Calculated results with some random noise added

{"formula": "baddeleyite-type HfO2", "case": "nearest-neighbor pair of nitrogen substituting for oxygen and carbon in place of one oxygen atom", "xc": "approximate HSE06", "remark": "a level of C_O–N_O may be missing", "binding energy of the pair in charge state +1 [eV]": 3.19}